{"formula": "HgBe4Si5As10", "sg": "I-4", "xc": "ML-r2SCANh", "ion-clamped dielectric constant": 10.3}
{"formula": "Ca4As2Se", "sg": "I4/mmm", "xc": "ML-r2SCAN and r2SCAN+rVV10", "ion-clamped dielectric constant": 7.11}
{"formula": "Y4Se3SBr4", "sg": "Pm", "xc": "ML-DFT-r2SCAN", "r2SCAN electronic dielectric constant": 4.81}
{"formula": "Ca2Zn3As2O2", "sg": "I4/mmm", "xc": "ML-DFT-r2SCAN", "ion-clamped dielectric constant": 8.3}
{"formula": "AgAu4F4Cl", "sg": "I212121", "xc": "ML-HSEsol", "ion-clamped dielectric constant": 4.34}
{"formula": "C13H18N4S", "sg": "P-1", "xc": "ML-DFT-HSE06", "ion-clamped dielectric constant": 2.88}
{"formula": "CsK2BO3", "sg": "Pmmn", "xc": "ML-DFT-r2SCAN", "ion-clamped dielectric constant": 2.62}
{"formula": "CaYCuTe2Se", "sg": "Cmcm", "xc": "ML-r2SCAN and r2SCAN+rVV10", "ion-clamped dielectric constant": 8.6}
{"formula": "Na3Cu3O4", "sg": "C2/m", "xc": "ML-DFT-HSE06", "ion-clamped dielectric constant": 4.13}
{"formula": "SrAs2O6", "sg": "C2/c", "xc": "ML-DFT-r2SCAN", "ion-clamped dielectric constant": 3.02}
{"formula": "K14Ag7Sb7Te6As4", "sg": "Pmm2", "xc": "ML-r2SCANh", "ion-clamped dielectric constant": 7.02}
{"formula": "BaBi2Te4", "sg": "R-3m", "xc": "ML-r2SCAN and r2SCAN+rVV10", "ion-clamped dielectric constant": 14.3}
{"formula": "ordered ZnGe0.5Si0.5N2", "sg": "P21", "xc": "ML-DFT-r2SCAN", "ion-clamped dielectric constant": 5.07}
{"formula": "InSe3", "sg": "P1", "xc": "ML-DFT-HSE06", "ion-clamped dielectric constant": 7.21}
{"formula": "Cu2Si4SnO11", "sg": "P4/nbm", "xc": "ML-DFT-r2SCAN", "ion-clamped dielectric constant": 3.06}
{"formula": "MgCd2Se3", "sg": "Imm2", "xc": "ML-DFT-r2SCAN", "r2SCAN electronic dielectric constant": 5.54}
{"formula": "RbNbAs2O7", "sg": "P-1", "xc": "ML-DFT-HSE06", "ion-clamped dielectric constant": 3.22}
{"formula": "Li2Y2FeS5", "sg": "P3m1", "xc": "ML-DFT-HSE06", "ion-clamped dielectric constant": 5.15}
{"formula": "ordered Cu3Ta0.5Nb0.5Te4", "sg": "P21", "xc": "ML-DFT-HSE06", "ion-clamped dielectric constant": 8.4}
{"formula": "pyrochlore calcium pyrotantalate", "xc": "ML-DFT-HSE06", "ion-clamped dielectric constant": 4.16}
{"formula": "Y4N2Te2Se", "sg": "C2/m", "xc": "ML-DFT-r2SCAN", "ion-clamped dielectric constant": 7.59}
{"formula": "CoWBO6", "sg": "Pna21", "xc": "ML-r2SCAN+U and HSE06", "ion-clamped dielectric constant": 5.51}
{"formula": "LuMoO4Cl", "sg": "P-1", "xc": "ML-DFT-r2SCAN", "ion-clamped dielectric constant": 3.55}
{"formula": "Sc10ZrO2N10", "sg": "P-1", "xc": "ML-DFT-HSE06", "ion-clamped dielectric constant": 7.52}